Fm-3m Ir(111) on Fm-3m Pt(111), fit 3 by ML-r²SCAN+rVV10 (remark: this method failed a lab check) → ideal work of separation 4.86 J/m2
ZnS (100) [F-43m] on GaSb (100) [F-43m] by ML-r²SCAN+rVV10 (remark: this method failed a lab check) → ideal work of separation 1.82 J/m2
K2S3 (110) [Cmc21] on SrSi6N8 (110) [Imm2] by ML-r²SCAN+rVV10 (remark: this method failed a lab check) → ideal work of separation 0.79 J/m2
NiF2 (110) [P42/mnm] on BaTiO3 (100) [P4mm], fit 4 by ML-r²SCAN+rVV10 (remark: this method failed a lab check) → ideal work of separation 1.18 J/m2